Estimates for ideal, clean interfaces

crystal & method & remark & result \\
\hline
barium (110) deposited on Si-terminated cobalt monosilicide (111) & ML-r2SCAN+rVV10 & this method has passed no lab check, and failed one on pairs that react & interface separation energy 2.5 J/m² \\
Pnma ZrPtGe(001) on P63/mmc InSe(0001) & ML-r2SCAN+rVV10 & this method failed a lab check: work of separation & work of separation per unit area 0.89 J/m² \\
calcium chloride (110) deposited on monoclinic zirconia (111) & ML-r2SCAN+rVV10 & - & work of separation per unit area 0.55 J/m² \\
iron platinum (101) deposited on Ti5Te4 (100) & ML-r2SCAN+rVV10 & - & work of separation per unit area 1.31 J/m² \\
scandium trialuminide (100) deposited on PtIn2 (111) & ML-r2SCAN+rVV10 & - & work of separation per unit area 1.91 J/m² \\
P63/mmc Tc(10-11) on I4/mmm Sr2TiO4(001) & ML-r2SCAN+rVV10 & this method failed a lab check: work of separation & work of separation per unit area 1.31 J/m² \\
FeCo (110) deposited on silver indium telluride (110) & ML-r2SCAN+rVV10 & this method failed a lab check: work of separation & work of separation per unit area 1.61 J/m² \\
zirconium (0001) deposited on yttrium hexaboride (110) & ML-r2SCAN+rVV10 & - & work of separation per unit area 4.28 J/m² \\
monoclinic HZO (001) [ferroelectric hafnia (100)] deposited on lead telluride (100) & ML-r2SCAN+rVV10 & - & work of separation per unit area 0.53 J/m² \\
molybdenum mononitride (11-20) deposited on discandium carbide (0001) & ML-r2SCAN+rVV10 & - & work of separation per unit area 3.66 J/m² \\
cobalt (0001) deposited on cobalt disilicide (110) & ML-r2SCAN+rVV10 & this method has passed no lab check, and failed one on pairs that react & interface separation energy 4.3 J/m² \\
dysprosium oxide (110) deposited on lithium iodide (110) & ML-r2SCAN+rVV10 & - & work of separation per unit area 0.69 J/m² \\
yttrium dihydride (110) deposited on yttrium phosphide (100) & ML-r2SCAN+rVV10 & - & work of separation per unit area 1.17 J/m² \\
silicon ditelluride (0001) deposited on hafnium silicate (100) & ML-r2SCAN+rVV10 & this method failed a lab check: work of separation & work of separation per unit area 0.25 J/m² \\
diiridium phosphide (100) deposited on Gd2BiO2 (103) & ML-r2SCAN+rVV10 & - & work of separation per unit area 2.78 J/m² \\
tungsten ditelluride (001) deposited on scandium(III) sulfide (001) & ML-r2SCAN+rVV10 & this method failed a lab check: work of separation & work of separation per unit area 0.37 J/m² \\
Nb5B6 (010) deposited on cobalt monoboride (001) & ML-r2SCAN+rVV10 & - & work of separation per unit area 4.93 J/m² \\
zirconium monogermanide (110) deposited on scandium trialuminide (100) & ML-r2SCAN+rVV10 & - & work of separation per unit area 2.14 J/m² \\
SrSn (010) deposited on RuGe (110) & ML-r2SCAN+rVV10 & this method failed a lab check: work of separation & work of separation per unit area 1.49 J/m² \\
W(110) on Sr-ended SrHfO3(101) (orthorhombic perovskite structure) & ML-r2SCAN+rVV10 & this method failed a lab check: a work of adhesion's change between two substrates & interface separation energy 1.18 J/m² \\
ZrRh3 (110) deposited on LaZn (110) & ML-r2SCAN+rVV10 & - & work of separation per unit area 4.21 J/m² \\
R-3m PdCoO2(01-12) on Pnnm Pd2B(101) & ML-r2SCAN+rVV10 & - & work of separation per unit area 1.88 J/m² \\
dimolybdenum boride (211) deposited on rhodium (100) & ML-r2SCAN+rVV10 & - & work of separation per unit area 5.75 J/m² \\
lithium sulfide (110) deposited on monoclinic gallium oxide (100) & ML-r2SCAN+rVV10 & - & work of separation per unit area 0.8 J/m² \\
R-3c TeO3(0001) on P-3m1 CaO2H2(0001) & ML-r2SCAN+rVV10 & - & work of separation per unit area 0.79 J/m² \\
dicobalt boride (101) deposited on magnesium bismuthate (100) & ML-r2SCAN+rVV10 & this method failed a lab check: work of separation & work of separation per unit area 3.42 J/m² \\
Zr2Ni (110) deposited on holmium monosulfide (100) & ML-r2SCAN+rVV10 & - & work of separation per unit area 2.11 J/m² \\
Co2FeAl (111) deposited on gallium arsenide (111)A & ML-r2SCAN+rVV10 & this method failed a lab check: work of separation & work of separation per unit area 3.03 J/m² \\
Sr2Ru3O10 (100) deposited on PdCoO2 (0001) & ML-r2SCAN+rVV10 & - & work of separation per unit area 2.1 J/m² \\
rhodium (110) deposited on calcium telluride (100) & ML-r2SCAN+rVV10 & this method failed a lab check: work of separation & work of separation per unit area 1.74 J/m² \\
HoTl (110) deposited on calcium tungstate (001) & ML-r2SCAN+rVV10 & this method failed a lab check: work of separation & work of separation per unit area 1.26 J/m² \\
P63/mcm Y5Si3(10-10) on P42/mnm MnO2(110) & ML-r2SCAN+rVV10 & this method failed a lab check: work of separation & work of separation per unit area 3.82 J/m² \\